| crystal | functional | remark | unrelaxed work of separation [J/m²] |
|---|---|---|---|
| crystalline WZrN2 on amorphous HfO2 with 7 O/nm² between them | ML-DFT-r2SCAN | a learned potential made the glass | 4.11 |
| crystalline Nb3HfC4/a-ZrO2 interface, with 2 interfacial O atoms per nm² | ML-DFT-r2SCAN | a learned potential made the glass | 3.92 |
| crystalline Nb3Ta/a-ZrO2 interface, with 4.5 interfacial O atoms per nm² | ML-DFT-r2SCAN | a learned potential made the glass | 3.20 |
| crystalline Ta3NbC4/a-Al2O3 interface, with 4.5 interfacial O atoms per nm² | ML-DFT-r2SCAN | a learned potential made the glass | 2.48 |
| crystalline W3TiC4 on amorphous Al2O3 | ML-DFT-r2SCAN | a learned potential made the glass | 1.07 |
| ScTa on amorphous Al2O3 | ML-DFT-r2SCAN | a learned potential made the glass | 3.99 |
| Pd3Ta/a-HfO2 interface | ML-DFT-r2SCAN | a learned potential made the glass | 1.64 |
| Lu3Y/a-HfO2 interface, with 7 interfacial O atoms per nm² | ML-DFT-r2SCAN | a learned potential made the glass | 3.93 |
| HfRh/a-ZrO2 interface, with 2 interfacial O atoms per nm² | ML-DFT-r2SCAN | a learned potential made the glass | 4.14 |
| crystalline CoWC2/a-HfSiO4 interface, with 7 interfacial O atoms per nm² | ML-DFT-r2SCAN | a learned potential made the glass | 1.31 |
| La3Ti on amorphous HfSiO4 | ML-DFT-r2SCAN | a learned potential made the glass | 2.87 |
| crystalline W3Ru on amorphous ZrO2 | ML-DFT-r2SCAN | a learned potential made the glass | 3.07 |
| Co3In on amorphous HfO2 with 7 O/nm² between them | ML-DFT-r2SCAN | a learned potential made the glass | 2.39 |
| crystalline zirconium carbide/a-HfSiO4 interface | ML-DFT-r2SCAN | a learned potential made the glass | 1.32 |
| largely disordered Al3Ta on amorphous Al2O3 with 7 O/nm² between them | ML-DFT-r2SCAN | a learned potential made the glass | 2.31 |
| Zn3Lu/a-ZrO2 interface | ML-DFT-r2SCAN | a learned potential made the glass | 2.52 |
| ReY on amorphous HfO2 | ML-DFT-r2SCAN | a learned potential made the glass | 3.28 |
| TaZr/a-HfO2 interface, with 2 interfacial O atoms per nm² | ML-DFT-r2SCAN | a learned potential made the glass | 3.59 |
| V3Cr on amorphous HfO2 | ML-DFT-r2SCAN | a learned potential made the glass | 3.40 |
| crystalline Hf3Lu/a-HfO2 interface, with 2 interfacial O atoms per nm² | ML-DFT-r2SCAN | a learned potential made the glass | 4.04 |
| BaIn/a-ZrO2 interface, with 2 interfacial O atoms per nm² | ML-DFT-r2SCAN | a learned potential made the glass | 2.63 |
| V3Ni/a-HfO2 interface | ML-DFT-r2SCAN | a learned potential made the glass | 3.15 |
| Sr3Ni/a-Al2O3 interface | ML-DFT-r2SCAN | a learned potential made the glass | 2.30 |
| HfPb/a-Al2O3 interface | ML-DFT-r2SCAN | a learned potential made the glass | 0.69 |